{"formula": "amorphous Sr57La43 oxide", "xc": "ML-r²SCAN+rVV10", "remark": "a learned potential made the glass", "density [g/cc]": 5.13}
{"formula": "a-(SiO2)0.69(Al2O3)0.19(TiO2)0.119", "xc": "ML-r²SCAN+rVV10", "remark": "a learned potential made the glass", "density [g/cc]": 2.54}
{"formula": "a-(SnO2)0.614(Al2O3)0.136(GeO2)0.25", "xc": "ML-r²SCAN+rVV10", "remark": "a learned potential made the glass", "density [g/cc]": 5.50}
{"formula": "amorphous Sb43Ge22Nb20S15", "xc": "ML-r²SCAN+rVV10", "remark": "a learned potential made the glass", "density [g/cc]": 5.83}